Task: estimate the ML-r²SCAN+rVV10 result for RbHg2(SO3)Cl3 [Cmc2_1, #36].
Answer: bulk modulus B 21.7 GPa

Q: What does ML-r2SCAN give for Sr3Ga3SbSi2O14 [P321, #150]?
A: The bulk modulus B is 108 GPa.

Q: What does ML-r2SCAN give for Hf3ZrNi4 [Pmm2, #25]?
A: The bulk modulus B is 154 GPa.

Task: estimate the ML-r²SCAN+rVV10 result for Os3Te2Se4 [Pbca].
Answer: bulk modulus B 162 GPa

Q: What does ML-r2SCAN give for LiTi2O2 [R-3m, #166]?
A: The bulk modulus B is 133 GPa.

Q: What does ML-PBEsol give for PdPtGa2 [P-3m1, #164]?
A: The bulk modulus B is 152 GPa.

Task: estimate the ML-r2SCAN result for Ba6NbSi7Pt8Rh [P2_1/c, #14].
Answer: bulk modulus B 82 GPa

Q: What does ML-r²SCAN+rVV10 give for GaIn4Te2Po [P2/m, #10]?
A: The bulk modulus B is 45.6 GPa.

Q: What does ML-r²SCAN+rVV10 give for Ba2ZnZrS5 [Cmc2_1, #36]?
A: The bulk modulus B is 48.9 GPa.

Task: estimate the ML-r2SCAN result for CuBON [P2/c, #13].
Answer: bulk modulus B 129 GPa

Task: estimate the ML-r2SCAN result for Ba2HfNF6 [Cmcm, #63].
Answer: bulk modulus B 65 GPa

Q: What does ML-r²SCAN+rVV10 give for HgCdPCl [Pmma, #51]?
A: The bulk modulus B is 32.0 GPa.

Task: estimate the ML-r2SCAN result for V6MnGe5 [Immm, #71].
Answer: bulk modulus B 125 GPa

Q: What does ML-r2SCAN give for YLa3Al12 [P4/mmm, #123]?
A: The bulk modulus B is 69 GPa.

Q: What does ML-r2SCAN give for La2Ge16In [R3m, #160]?
A: The bulk modulus B is 66 GPa.

Q: What does ML-r²SCAN+U+rVV10 give for Cu6Al7HfO15(OH) [Pm, #6]?
A: The bulk modulus B is 167 GPa.